Machine-learning estimates, not calculations

Calculations on Na_i–As_In in indium monophosphide with ML-HSE yield a binding energy for (As_In-Na_i)^2+ from As_In^+ + Na_i^+ (positive if bound) of -0.21 eV.
Calculations on Zr_W–Mn_W in 2H-tungsten(IV) sulfide [P63/mmc, hexagonal] with ML-HSE yield a binding energy for (Mn_W-Zr_W)^- from Mn_W^0 + Zr_W^- (positive if bound) of 0.88 eV.
Calculations on N on P's site next to interstitial vanadium (V, which isn't a vacancy) in zinc-blende GaP [F-43m] with estimated HSE yield a binding energy for EF at the CBM (positive if bound) of 0.65 eV.
Calculations on B on Mg's site next to Mn on Mg's site in MgO [Fm-3m] with estimated HSE yield a binding energy for (B_Mg-Mn_Mg)^2- from B_Mg^- + Mn_Mg^- (positive if bound) of 1.43 eV.
With surrogate HSE, we obtain for V_C–Ta_Si in 4H-carborundum a binding energy for (Ta_Si-V_C)^3+ from Ta_Si^+ + V_C^2+ (positive if bound) of -0.26 eV.
With ML-HSE, we obtain for P_O–O_Hf in hafnium zirconate [Pc, monoclinic] (ordered mixed crystal) a binding energy for (O_Hf-P_O)^7+ from O_Hf^0 + P_O^7+ (positive if bound) of 3.34 eV.
Calculations on Cr_i–V_Si in α-quartz silicon(IV) oxide with ML-estimated HSE yield a binding energy for (V_Si-Cr_i)^3- from V_Si^3- + Cr_i^0 (positive if bound) of 4.53 eV.
With surrogate HSE, we obtain for C_i–Re_Si in β-trisilicon tetranitride a binding energy for neutral pair from neutral constituents (positive if bound) of 1.91 eV.
Calculations on La on Al's site next to P on Al's site in wurtzite AlN [P63mc] with ML-predicted HSE yield a binding energy for (La_Al-P_Al)^2+ from La_Al^0 + P_Al^2+ (positive if bound) of 0.45 eV.
Calculations on P_Hf–La_Hf in baddeleyite-type hafnium(IV) oxide with surrogate HSE yield a binding energy for (La_Hf-P_Hf)^2- from La_Hf^- + P_Hf^- (positive if bound) of 0.3 eV.
Calculations on In_Ga–As_O in β-gallium sesquioxide with ML-estimated HSE yield a binding energy for (As_O-In_Ga)^- from As_O^- + In_Ga^0 (positive if bound) of -0.04 eV.
With surrogate HSE, we obtain for Fe_i–As_Si in zircon-type hafnium(IV) silicate a binding energy for (As_Si-Fe_i)^4+ from As_Si^+ + Fe_i^3+ (positive if bound) of -1.34 eV.
With surrogate HSE, we obtain for Ni_Be–Li_Be in wurtzite beryllium monoxide a binding energy for (Li_Be-Ni_Be)^2- from Li_Be^- + Ni_Be^- (positive if bound) of -0.45 eV.
Calculations on Mo_Ca–La_Ca in calcium difluoride [Fm-3m, cubic] with surrogate HSE yield a binding energy for (La_Ca-Mo_Ca)^0 from La_Ca^+ + Mo_Ca^- (positive if bound) of 0.69 eV.
Calculations on Li_i–V_O in theta-aluminum(III) oxide with surrogate HSE yield a binding energy for EF at the VBM (positive if bound) of -0.76 eV.
With ML-predicted HSE, we obtain for Li_i–Li_i in elemental silicon a binding energy for EF at midgap (positive if bound) of -0.39 eV.
With surrogate HSE, we obtain for Re_In–Lu_In in bixbyite diindium trioxide [Ia-3, cubic] a binding energy for EF at the CBM (positive if bound) of 0.1 eV.
With ML-estimated HSE, we obtain for N on O's site next to Te on O's site in cubic Y2O3 [Ia-3] a binding energy for (N_O-Te_O)^2- from N_O^- + Te_O^- (positive if bound) of 0.08 eV.
With ML-predicted HSE, we obtain for Nb_Ge–N_O in alpha-quartz germanium(IV) oxide a binding energy for (N_O-Nb_Ge)^2+ from N_O^+ + Nb_Ge^+ (positive if bound) of -0.71 eV.
Calculations on Ga on Zn's site next to In on Zn's site in zinc-blende ZnSe [F-43m] with ML-estimated HSE yield a binding energy for EF at the VBM (positive if bound) of -0.24 eV.
With ML-HSE, we obtain for interstitial O next to interstitial vanadium (V, which isn't a vacancy) in C [Fd-3m] a binding energy for EF at the VBM (positive if bound) of 1.77 eV.
Calculations on H_i–Mo_Sn in alpha-tin(II) oxide [P4/nmm, tetragonal] with surrogate HSE yield a binding energy for neutral pair from neutral constituents (positive if bound) of 0.29 eV.
With ML-HSE, we obtain for Al on Ga's site next to B on Ga's site in zinc-blende GaAs [F-43m] a binding energy for EF at the CBM (positive if bound) of -0.02 eV.
Calculations on H_i–Fe_i in germanium with ML-HSE yield a binding energy for (Fe_i-H_i)^0 from Fe_i^+ + H_i^- (positive if bound) of 1.2 eV.